{"formula": "Zn(0001) on K-ended KMgF3(001) (cubic perovskite structure)", "xc": "ML-r2SCAN+rVV10", "remark": "this method failed a lab check", "work of separation (WoS) [J/m^2]": 0.28}
{"formula": "Nb-Pd compound Nb3Pd", "sg": "Pm-3n", "xc": "ML-r2SCAN, quasi-harmonic to first order", "αV/3 at room temperature (r2SCAN) [×10⁻⁶ K⁻¹]": 6.8}
{"formula": "P-3m1 SrMg2Sb2(10-11) on R3m InSe(0001)", "xc": "ML-r2SCAN+rVV10", "remark": "this method failed a lab check", "work of interfacial separation [J/m^2]": 0.31}
{"formula": "non-crystalline Te-Si-Ga-As (20 at.% Si, 11 at.% Ga and 7 at.% As, balance Te)", "xc": "ML-r2SCAN+rVV10", "remark": "a learned potential made the glass", "energy of formation ΔEf [eV atom⁻¹]": -0.04}
{"formula": "HfSiS4", "sg": "C2/m", "xc": "ML-HSE06", "optical dielectric constant": 5.58}
{"formula": "Ce-Ir compound Ce3Ir5", "sg": "Cmcm", "xc": "ML-r2SCAN", "formation energy per atom [eV atom⁻¹]": -0.80}
{"formula": "hafnium zirconium tin boride (Hf3Zr2SnB8)", "sg": "P-6m2", "xc": "ML-PBEsol", "electron-phonon resistivity at 300 K [μΩ-cm]": 9.8}
{"formula": "F-43m TbNiSb(100) on Fd-3m Si(110), fit 3", "xc": "ML-r2SCAN+rVV10", "remark": "this method failed a lab check", "work of interfacial separation [J/m^2]": 2.14}